Surrogate-model predictions

m-HfO2, W_Hf-Cu_i complex; surrogate HSE06; pair binding energy at total charge +3: -0.03 eV